| Compound | Space group | Functional | Total (electronic + ionic) dielectric constant |
|---|---|---|---|
| V$_{3}$Sr$_{2}$B$_{2}$Cl$_{4}$O$_{7}$ | No. 1 | ML-r²SCAN+U and HSE06 | 8.5 |